| Crystal | Method | Remark | Result |
|---|---|---|---|
| film of Nb<sub>5</sub>Si<sub>3</sub> on β-Ga<sub>2</sub>O<sub>3</sub> (100) | ML-r²SCAN | - | interfacial energy 0.8 J/m^2 |
| amorphous B<sub>0.59</sub>Al<sub>0.28</sub>Zn<sub>0.13</sub>O<sub>1.435</sub> | ML-r2SCAN+rVV10 | a learned potential made the glass | density ρ 2.6 g/cc |